These notes report only estimates from a machine-learned model of what the named methods would give, not calculations or measurements. Some random noise has been added.

If you need the relaxed interfacial work of separation for Ag(111) on B-ended W2B(001) (CuAl2 structure) with a sheet density of 1.2e15 O atoms per cm² trapped beneath the film (remark: this method has passed no lab check, and failed one on pairs that react), ML-r2SCAN+rVV10 gives 0.15 J/m².
For a system consisting of Ga(010) on Y2O3(110) (bixbyite structure) with B at an areal density of 7.6 nm^-2 trapped beneath the film (remark: this method failed a lab check: a work of adhesion's change between two substrates), the ML-r2SCAN+rVV10 relaxed adhesion energy (work per area to split the interface, minimized over which surface keeps the impurity) is about 1.3 J/m².
The work of adhesion (energy per area to part the interface into relaxed surfaces, leaving the impurity where the energy is lower) for Zn(0001) on V-ended V3Si(111) (A15 structure) with an amount of Zr equivalent to 0.43 ML trapped beneath the film (remark: this method has passed no lab check, and failed one on pairs that react), according to ML-r2SCAN+rVV10, is 2.84 J/m2.
Note on a film of Al3Sc(111) on C54-type TiSi2(111) with an amount of N equivalent to 2/3 ML at the interface (remark: this method has passed no lab check, and failed one on pairs that react): relaxed separation work with ML-r2SCAN+rVV10 is about 1.4 J/m2.
The ML-HSE06 value of the pair binding energy for a complex of Ag occupying one Si site and a single Li interstitial at nearest-neighbour separation in SiGe (F-43m) (remark: all defects neutral) is 1.50 eV.
For one Au atom in place of a host Ge atom and an interstitial Cu atom side by side in SiGe (F-43m), we find the ML-HSE06 defect-pair binding energy (all species neutral, positive for attraction) to be about 1.2 eV.
ML-HSE06 | the product of interstitial Ag falling into an empty O lattice site in HfSiO4 | neutral-pair binding energy (positive when the pair is more stable than its separate neutral parts) | 3.57 eV
Next is the RhGe/SiGe(110) interface with the Hf interstitial (remark: an idealized interface), where ML-r2SCAN puts the segregation energy (dopant energy at the best interface site minus that inside the semiconductor) at -3.2 eV.
The table lists the ML-HSE06 binding energy (drop in energy from two distant neutral defects to one neutral pair) for interstitial Pd paired with an extra Co atom between lattice sites at nearest-neighbour distance in SrTiO3 (I4/mcm) as about 0.7 eV.
Note that the ML-HSE06 pair binding energy (energy of the isolated neutral defects minus that of the neutral pair) for BeO with the Cu-on-Be substitution sitting right next to one Ni atom in an interstitial position is 7.0 eV.
The ML-HSE06 prediction for the complex binding energy (sum of the two neutral formation energies minus that of the neutral pair) of one B atom in place of a host Ti atom adjacent to C occupying one O site in anatase TiO2 is 2.6 eV.
Based on ML-r2SCAN, the work of adhesion (energy per area to part the interface into relaxed surfaces, leaving the impurity where the energy is lower) for an overlayer of Be(0001) on B-ended aluminium diboride-type TaB2(0001) with S at 0.31 monolayer coverage at the buried interface (remark: not checked against measurements) is estimated at 0.47 J/m².
As for TiAl(101) bonded to β-YF3-type YF3(010) with an amount of Mn equivalent to 0.69 ML in between (remark: not checked against measurements), the relaxed work of separation with ML-r2SCAN comes out at 0.5 J/m2.
Within ML-r2SCAN, the best-site segregation energy for the Rh2Ge/SiGe(001) interface with the Ti interstitial (remark: an idealized interface) comes to -1.8 eV.
Based on ML-HSE06, the binding energy for a substitutional N atom paired with Sb at a site normally held by Ge at nearest-neighbour distance in Ge (remark: all defects neutral) is estimated at 1.4 eV.
